Machine-learning estimates, not calculations

We ran ML-predicted r2SCAN+rVV10 on Hf3AlN(010) covered by YH2(111) and found that its interfacial work of separation is 2.31 J/m2. We ran ML-predicted r2SCAN+rVV10 on Pnma Ir2Si(001) on R-3m CaCN2(11-20) (remark: this method failed a lab check: work of separation) and found that its interfacial work of separation is 1.06 J/m2. We ran ML-predicted r2SCAN+rVV10 on R-3m LiPb(11-20) on I4/mmm La2BiO2(101) and found that its interfacial work of separation is 1 J/m2. We ran ML-predicted r2SCAN+rVV10 on NaF(100) covered by Be(0001) (remark: this method failed a lab check: work of separation) and found that its interfacial work of separation is 0.31 J/m2. We ran ML-predicted r2SCAN+rVV10 on BaCu2S2(100) covered by BaPd(111) (remark: this method failed a lab check: work of separation) and found that its interfacial work of separation is 1.84 J/m2. We ran ML-predicted r2SCAN+rVV10 on HgF2(111) covered by NiSb2(010) (remark: this method failed a lab check: work of separation) and found that its interfacial work of separation is 1.37 J/m2. When Ti5Se4(100) covered by In(110) is calculated with ML-predicted r2SCAN+rVV10, the interfacial work of separation is 1.07 J/m2. We ran ML-predicted r2SCAN+rVV10 on P4/mmm TiAl(110) on P-3m1 CaMg2Bi2(0001) (remark: this method failed a lab check: work of separation) and found that its interfacial work of separation is 1.4 J/m2. When P4/mmm NbIr(101) on P63mc BeO(11-20) is calculated with ML-predicted r2SCAN+rVV10 (remark: this method failed a lab check: work of separation), the interfacial work of separation is 1.02 J/m2. When Xe(100) covered by Ca2PI(0001) is calculated with ML-predicted r2SCAN+rVV10, the interfacial work of separation is 0.14 J/m2. We ran ML-predicted r2SCAN+rVV10 on P6/mmm HfB2(10-11) on P-3m1 SrMg2Sb2(10-11) (remark: this method failed a lab check: work of separation) and found that its interfacial work of separation is 1.55 J/m2. We ran ML-predicted r2SCAN+rVV10 on TaB2(0001) covered by Co2FeSi(110) and found that its interfacial work of separation is 4.91 J/m2. We ran ML-predicted r2SCAN+rVV10 on BaGeF6(10-10) covered by SiO2(100) [P41212] and found that its interfacial work of separation is 1.39 J/m2. When SrVO3(110) (cubic perovskite structure) covered by Cd(0001) is calculated with ML-predicted r2SCAN+rVV10 (remark: this method has passed no lab check, and failed one on pairs that react), the interfacial work of separation is 0.58 J/m2. When BiGaO3(001) covered by NiSi(001) is calculated with ML-predicted r2SCAN+rVV10 (remark: this method failed a lab check: work of separation), the interfacial work of separation is 1.79 J/m2. When HfW2(110) covered by PrMg2(110) is calculated with ML-predicted r2SCAN+rVV10, the interfacial work of separation is 3.41 J/m2. When GdInO3(10-10) covered by Na3OCl(100) is calculated with ML-predicted r2SCAN+rVV10, the interfacial work of separation is 2.06 J/m2. We ran ML-predicted r2SCAN+rVV10 on Gd2BiO2(103) covered by TiSi2(021) [Cmcm] and found that its interfacial work of separation is 1.41 J/m2. We ran ML-predicted r2SCAN+rVV10 on Nb(111) covered by Zr2Ni(110) and found that its interfacial work of separation is 3.75 J/m2. When ZrTe(10-11) covered by Ti2O(01-11) is calculated with ML-predicted r2SCAN+rVV10, the interfacial work of separation is 2.29 J/m2. When AgLaOS(001) covered by KMgH3(100) is calculated with ML-predicted r2SCAN+rVV10, the interfacial work of separation is 1.03 J/m2. When WP2(021) covered by MoP(10-10) is calculated with ML-predicted r2SCAN+rVV10, the interfacial work of separation is 1.57 J/m2. We ran ML-predicted r2SCAN+rVV10 on RuB2(001) covered by TiSi(001) and found that its interfacial work of separation is 3.46 J/m2. When LaGaO3(120) (orthorhombic perovskite structure) covered by CuZn(110) is calculated with ML-predicted r2SCAN+rVV10 (remark: this method failed a lab check: a work of adhesion's change between two substrates), the interfacial work of separation is 1.15 J/m2. We ran ML-predicted r2SCAN+rVV10 on ZrN(100) covered by CuS(0001) and found that its interfacial work of separation is 2.22 J/m2. When Fm-3m Rb2Se(110) on Cmc21 BaMgF4(010) is calculated with ML-predicted r2SCAN+rVV10, the interfacial work of separation is 0.59 J/m2. We ran ML-predicted r2SCAN+rVV10 on Nb2Se3(10-1) covered by In(001) and found that its interfacial work of separation is 0.69 J/m2. We ran ML-predicted r2SCAN+rVV10 on Fm-3m Ca(111) on P-31c Ti3O(0001) and found that its interfacial work of separation is 2.2 J/m2. When Ta2B(211) covered by TmAu(100) is calculated with ML-predicted r2SCAN+rVV10, the interfacial work of separation is 3.34 J/m2. We ran ML-predicted r2SCAN+rVV10 on Cu(110) covered by PdTe(0001) and found that its interfacial work of separation is 2.82 J/m2. We ran ML-predicted r2SCAN+rVV10 on Sr(001) on KTaO3(110) (cubic perovskite structure) (remark: this method failed a lab check: a work of adhesion's change between two substrates) and found that its interfacial work of separation is 1.15 J/m2. We ran ML-predicted r2SCAN+rVV10 on BaF2(111) (fluorite structure) covered by TiAl(101) (remark: this method failed a lab check: a work of adhesion's change between two substrates) and found that its interfacial work of separation is 0.65 J/m2.